Calculated results with some random noise added

Crystal, Space group, Case, Theory, Remark, Result
rhombohedral LaAlO3, "R-3c, No. 167", N-H pair (N_O–H_i), approximate HSE06, -, charge-state transition level (2−/0) referenced to the VBM 5.48 eV
alpha-Al2O3, "R-3c, No. 167", C-Hf pair (C_Al–Hf_Al), approximate HSE06, C_Al–Hf_Al(0) has rearranged away from the named sites; C_Al–Hf_Al(-2) has rearranged away from the named sites, charge-state transition level (2−/0) referenced to the VBM 5.65 eV
GaN, -, Mg-Mn pair (Mg_Ga–Mn_Ga), approximate HSE06, -, charge-state transition level (−/0) referenced to the VBM 1.64 eV
baddeleyite-type HfO2, -, Sn-F pair (Sn_Hf–F_i), approximate HSE06, Sn_Hf–F_i can rearrange into a lower defect, charge-state transition level (3−/−) referenced to the VBM 4.82 eV
ordered Hf0.5Zr0.5O2, "Pc, No. 7", "Sr-W pair (Sr_Hf–W_Hf), ordered mixed crystal", approximate HSE06, some electrons of Sr_Hf–W_Hf(-5) may be the host's own; Sr_Hf–W_Hf(-5) may not be converged, charge-state transition level (5−/3−) referenced to the VBM 5.52 eV
beta-Ga2O3, "C2/m, No. 12", F-N pair (F_O–N_O), approximate HSE06, F_O–N_O(+4) may not be converged, charge-state transition level (2+/4+) referenced to the VBM 0.85 eV
cubic diamond (C), -, B-S pair (B_C–S_C), approximate HSE06, -, charge-state transition level (−/0) referenced to the VBM 4.71 eV
ZnO, -, Li-vacancy pair (Li_Zn–V_Zn), approximate HSE06, Li_Zn–v_Zn(+1) can rearrange into a lower defect, charge-state transition level (0/+) referenced to the VBM 0.45 eV
4H-SiC, -, N-O pair (N_C–O_C), approximate HSE06, -, charge-state transition level (2+/3+) referenced to the VBM 1.97 eV